## CaMoO₄(112)–Fe(110) interface
ML-r2SCAN+rVV10 with HSE06 band edges results
n-type Schottky barrier height: 0.64 eV

## LiF(110)–Re(0001) interface
ML-r2SCAN+rVV10 with HSE06 band edges results
n-type Schottky barrier height: 6.04 eV

## Cu₂O(111)–Re(0001) interface
ML-r2SCAN+rVV10 with HSE06 band edges results
n-type Schottky barrier height: 1.02 eV

## MgWO₄(010)–CuZn(110) interface
ML-r2SCAN+rVV10 with HSE06 band edges results
n-type Schottky barrier height: 0.96 eV

## KMgF₃(110)–Ni(001) interface
ML-r2SCAN+rVV10 with HSE06 band edges results
n-type Schottky barrier height: 3.37 eV

## In(101) on Zr-ended SrZrO3(101) (orthorhombic perovskite structure)
ML-r2SCAN+rVV10 with HSE06 band edges results
n-type Schottky barrier height: 1.62 eV

## BaF₂(110)–Ga(010) interface
ML-r2SCAN+rVV10 with HSE06 band edges results
n-type Schottky barrier height: 3.64 eV

## Bi(0001) on La2SiO5(−101) (X1 oxyorthosilicate structure)
ML-r2SCAN+rVV10 with HSE06 band edges results
n-type Schottky barrier height: 3.26 eV

## baddeleyite-type ZrO₂(001)–CuZn(110) interface
ML-r2SCAN+rVV10 with HSE06 band edges results
n-type Schottky barrier height: 1.20 eV

## Fe(110) on Li-ended LiAlO2(101) (γ-LiAlO2 structure)
ML-r2SCAN+rVV10 with HSE06 band edges results
n-type Schottky barrier height: 2.19 eV

## Fe(110) on Ga2O3(100) (β-gallia structure)
ML-r2SCAN+rVV10 with HSE06 band edges results
n-type Schottky barrier height: 0.34 eV

## Li₂O(110)–Cu(001) interface
ML-r2SCAN+rVV10 with HSE06 band edges results
n-type Schottky barrier height: 3.50 eV

## BaWO₄(001)–Pt₃Sn(111) interface
ML-r2SCAN+rVV10 with HSE06 band edges results
n-type Schottky barrier height: 2.59 eV

## Mg-terminated KMgF₃(001)–Na(110) interface
ML-r2SCAN+rVV10 with HSE06 band edges results
n-type Schottky barrier height: 2.29 eV

## KMgF₃(110)–Ir(001) interface
ML-r2SCAN+rVV10 with HSE06 band edges results
n-type Schottky barrier height: 4.10 eV

## corundum-type In₂O₃(0001)–Nb(110) interface
ML-r2SCAN+rVV10 with HSE06 band edges results
n-type Schottky barrier height: -0.74 eV

## polar orthorhombic hafnia-type HfO₂(100)–Al₃Sc(111) interface
ML-r2SCAN+rVV10 with HSE06 band edges results
n-type Schottky barrier height: 1.63 eV

## β-silicon nitride-type Si₃N₄(101̄0)–TiAl(101) interface
ML-r2SCAN+rVV10 with HSE06 band edges results
n-type Schottky barrier height: 3.07 eV

## CoAl(110) on La2O3(0001) (A-type sesquioxide structure)
ML-r2SCAN+rVV10 with HSE06 band edges results
n-type Schottky barrier height: 2.11 eV

## corundum-type Al₂O₃(112̄0)–Pd(111) interface
ML-r2SCAN+rVV10 with HSE06 band edges results
n-type Schottky barrier height: 3.81 eV

## YTaO₄(1̄11)–Os(0001) interface
ML-r2SCAN+rVV10 with HSE06 band edges results
n-type Schottky barrier height: 2.14 eV

## NaF(110)–Ag(111) interface
ML-r2SCAN+rVV10 with HSE06 band edges results
n-type Schottky barrier height: 3.86 eV

## LaInO₃(001)–Zn(0001) interface
ML-r2SCAN+rVV10 with HSE06 band edges results
n-type Schottky barrier height: 1.38 eV

## Li₃PO₄(010)–Hf(0001) interface
ML-r2SCAN+rVV10 with HSE06 band edges results
n-type Schottky barrier height: 3.13 eV